Estimates from a network trained on simulations for real and hypothetical materials.

Q: What does ML-r2SCAN+rVV10 give for amorphous Ta2O5-SiO2-HfO2 (molar ratio 52.7:30.5:16.8) (remark: a learned potential made the glass)?
A: The density is 6.61 g/cm³.

Task: estimate the ML-r2SCAN+rVV10 result for amorphous Ge41S28In17W14 (remark: a learned potential made the glass).
Answer: density 6.00 g/cm³

Q: What does ML-r2SCAN+rVV10 give for amorphous Si0.56Ca0.27B0.11Al0.06O0.34N0.87 (remark: a learned potential made the glass)?
A: The density is 2.84 g/cm³.

Q: What does ML-r2SCAN+rVV10 give for amorphous TiO2-ZrO2-HfO2 (32 mol% ZrO2 and 15 mol% HfO2, balance TiO2) (remark: a learned potential made the glass)?
A: The density is 5.37 g/cm³.

Task: estimate the ML-r2SCAN+rVV10 result for amorphous La2O3-Bi2O3 (46 mol% Bi2O3, balance La2O3) (remark: a learned potential made the glass).
Answer: density 7.09 g/cm³

Q: What does ML-r2SCAN+rVV10 give for amorphous Ge38Te36In18Se8 (remark: a learned potential made the glass)?
A: The density is 5.64 g/cm³.

Task: estimate the ML-r2SCAN+rVV10 result for amorphous Li31In38Se31 (remark: a learned potential made the glass).
Answer: density 4.99 g/cm³

Task: estimate the ML-r2SCAN+rVV10 result for amorphous Ga53In44Zn3 oxide (remark: a learned potential made the glass).
Answer: density 6.04 g/cm³

Q: What does ML-r2SCAN+rVV10 give for amorphous Al46Si33Zn11Ca10 oxide (remark: a learned potential made the glass)?
A: The density is 2.98 g/cm³.

Task: estimate the ML-r2SCAN+rVV10 result for amorphous In2O3-Al2O3-SnO2 (19.8 mol% SnO2 and 10.8 mol% Al2O3, balance In2O3) (remark: a learned potential made the glass).
Answer: density 6.50 g/cm³

Q: What does ML-r2SCAN+rVV10 give for amorphous Al54In38Ge8 oxide (remark: a learned potential made the glass)?
A: The density is 4.82 g/cm³.

Q: What does ML-r2SCAN+rVV10 give for amorphous Nb82Si18 oxide (remark: a learned potential made the glass)?
A: The density is 3.78 g/cm³.

Q: What does ML-r2SCAN+rVV10 give for amorphous Se65Sb29Hf6 (remark: a learned potential made the glass)?
A: The density is 5.33 g/cm³.

Task: estimate the ML-r2SCAN+rVV10 result for amorphous Sc0.42Hf0.35Si0.23O0.72N0.72 (remark: a learned potential made the glass).
Answer: density 6.00 g/cm³

Q: What does ML-r2SCAN+rVV10 give for amorphous HfO2-SiO2-ZrO2 (42 mol% SiO2 and 5 mol% ZrO2, balance HfO2) (remark: a learned potential made the glass)?
A: The density is 6.06 g/cm³.

Task: estimate the ML-r2SCAN+rVV10 result for amorphous SiO2-CaO-Al2O3 (molar ratio 48.6:40.9:10.5) (remark: a learned potential made the glass).
Answer: density 2.75 g/cm³

Task: estimate the ML-r2SCAN+rVV10 result for amorphous SiO2-Y2O3-Nb2O5 (molar ratio 63.9:19:17) (remark: a learned potential made the glass).
Answer: density 3.79 g/cm³

Task: estimate the ML-r2SCAN+rVV10 result for amorphous Ga67In12Sn11Zn10 oxide (remark: a learned potential made the glass).
Answer: density 5.70 g/cm³

Q: What does ML-DFT (r2SCAN) give for amorphous Sn43W22Mo18Ni17 (remark: a learned potential made the glass)?
A: The density is 10.47 g/cm³.

Q: What does ML-r2SCAN+rVV10 give for amorphous ZrO2-GeO2 (48 mol% GeO2, balance ZrO2) (remark: a learned potential made the glass)?
A: The density is 4.85 g/cm³.

Q: What does ML-DFT (r2SCAN) give for amorphous Ca53Nb24B17Mo6 (remark: a learned potential made the glass)?
A: The density is 2.90 g/cm³.

Task: estimate the ML-r2SCAN+rVV10 result for amorphous Ta2O5-Al2O3-SiO2 (molar ratio 48.7:19.3:31.9) (remark: a learned potential made the glass).
Answer: density 5.74 g/cm³

Task: estimate the ML-r2SCAN+rVV10 result for amorphous HfO2-Nb2O5-Al2O3-SiO2 (molar ratio 56.8:23:12.2:8.1) (remark: a learned potential made the glass).
Answer: density 6.19 g/cm³

Q: What does ML-r2SCAN+rVV10 give for amorphous As39Te36Ge25 (remark: a learned potential made the glass)?
A: The density is 5.19 g/cm³.

Task: estimate the ML-r2SCAN+rVV10 result for amorphous SiO2-Al2O3-CaO (molar ratio 77.8:8.1:14.1) (remark: a learned potential made the glass).
Answer: density 2.44 g/cm³

Q: What does ML-DFT (r2SCAN) give for amorphous Fe65B14Mo14Co7 (remark: a learned potential made the glass)?
A: The density is 7.99 g/cm³.

Q: What does ML-r2SCAN+rVV10 give for amorphous Si0.54Al0.26B0.2O0.76N0.67 (remark: a learned potential made the glass)?
A: The density is 2.69 g/cm³.

Q: What does ML-DFT (r2SCAN) give for amorphous La63Ti37 (remark: a learned potential made the glass)?
A: The density is 5.88 g/cm³.

Q: What does ML-r2SCAN+rVV10 give for amorphous Ta0.7Si0.26Hf0.04O1.03N0.88 (remark: a learned potential made the glass)?
A: The density is 7.59 g/cm³.

Q: What does ML-r2SCAN+rVV10 give for amorphous Sb32Ge27In26Sn15 (remark: a learned potential made the glass)?
A: The density is 6.25 g/cm³.

Q: What does ML-DFT (r2SCAN) give for amorphous Nb54Zr25Al21 (remark: a learned potential made the glass)?
A: The density is 6.82 g/cm³.

Q: What does ML-r2SCAN+rVV10 give for amorphous La58B25Co12Si5 oxide (remark: a learned potential made the glass)?
A: The density is 5.47 g/cm³.